{"compound": "amorphous SiO2/HfO2 with a mixed-oxide dipole layer (75% Ti, 25% Tc)", "method": "ML-r²SCAN", "remark": "a learned potential made the glass; this method failed a lab check; the HfO2 is largely crystalline", "Vt shift [V]": -0.243}
{"compound": "amorphous SiO2/HfO2 with a mixed-oxide dipole layer (75% Mg, 25% Pr)", "method": "ML-r²SCAN", "remark": "a learned potential made the glass; this method failed a lab check; the HfO2 is largely crystalline", "Vt shift [V]": -0.435}
{"compound": "amorphous SiO2/HfO2 with a mixed-oxide dipole layer (50% B, 50% Po)", "method": "ML-r²SCAN", "remark": "a learned potential made the glass; this method failed a lab check; the HfO2 is largely crystalline", "Vt shift [V]": -0.867}
{"compound": "amorphous SiO2/HfO2 with a mixed-oxide dipole layer (75% Y, 25% Mo)", "method": "ML-r²SCAN", "remark": "a learned potential made the glass; this method failed a lab check; the HfO2 is largely crystalline", "Vt shift [V]": -0.318}
{"compound": "amorphous SiO2/HfO2 with an oxide layer of Zr, at 3.6×10¹⁴ cations/cm²", "method": "ML-r²SCAN", "remark": "a learned potential made the glass; this method failed a lab check; the HfO2 is largely crystalline", "Vt shift [V]": -0.091}
{"compound": "a-SiO2/a-HfO2 (B oxide layer)", "method": "ML-r²SCAN", "remark": "a learned potential made the glass; this method failed a lab check; the HfO2 is largely crystalline", "Vt shift [V]": -0.140}
{"compound": "amorphous SiO2/HfO2 with a mixed-oxide dipole layer (75% Sn, 25% Ti)", "method": "ML-r²SCAN", "remark": "a learned potential made the glass; this method failed a lab check; the HfO2 is largely crystalline", "Vt shift [V]": -0.071}
{"compound": "amorphous SiO2/HfO2 with a mixed-oxide dipole layer (50% Po, 50% Ba)", "method": "ML-r²SCAN", "remark": "a learned potential made the glass; this method failed a lab check; the HfO2 is largely crystalline", "Vt shift [V]": -1.235}
{"compound": "a-SiO2/a-HfO2 (P oxide layer)", "method": "ML-r²SCAN", "remark": "a learned potential made the glass; this method failed a lab check; the HfO2 is largely crystalline", "Vt shift [V]": -0.478}
{"compound": "amorphous SiO2/HfO2 with a mixed-oxide dipole layer (50% Li, 50% Ti)", "method": "ML-r²SCAN", "remark": "a learned potential made the glass; this method failed a lab check; the HfO2 is largely crystalline", "Vt shift [V]": -0.628}
{"compound": "amorphous SiO2/HfO2 with a mixed-oxide dipole layer (75% In, 25% Tl)", "method": "ML-r²SCAN", "remark": "a learned potential made the glass; this method failed a lab check; the HfO2 is largely crystalline", "Vt shift [V]": -0.507}
{"compound": "amorphous SiO2/HfO2 with a mixed-oxide dipole layer (75% La, 25% Ba)", "method": "ML-r²SCAN", "remark": "a learned potential made the glass; this method failed a lab check; the HfO2 is largely crystalline", "Vt shift [V]": -0.889}